Surrogate-model predictions

ML-r2SCAN predicts that Rb₃KAs₂O₅ (space group Cm, no. 8) has a hole mass of 4 m0. ML-r²SCAN+rVV10 gives C9H11Cl3Si2O3 (space group P-1) a hole mass of 9 m0. ML-r²SCAN+rVV10 gives Ag₄CuI₅ (space group P1̄, no. 2) a hole mass of 1.3 m0. ML-r2SCAN predicts that Cr₂ZrO₈ (space group Pmn2₁, no. 31) has a hole mass of 6 m0. ML-r2SCAN gives NiB32As32 (space group P-43m) a hole mass of 0.5 m0. ML-r²SCAN+rVV10 predicts that NaSr₂Br₅ (space group Cmcm, no. 63) has a hole mass of 3.0 m0. ML-r2SCAN predicts that ZnGa2SiO6 (space group P42/nmc) has a hole mass of 3.2 m0. ML-r2SCAN gives Ag2BiPaO6 (space group R3) a hole mass of 4 m0. ML-r2SCAN gives lithium nitridotungstate (space group P6₃mc, no. 186) a hole mass of 2.6 m0. ML-r²SCAN+rVV10 predicts that TlCaBrCl₂ (space group Cmcm, no. 63) has a hole mass of 1.8 m0. ML-r²SCAN+rVV10 predicts that C20H16Br2CuP8S2 (space group P-1) has a hole mass of 11 m0. ML-r²SCAN+rVV10 gives C18H18Cl2N2O2 (space group P-1) a hole mass of 7 m0.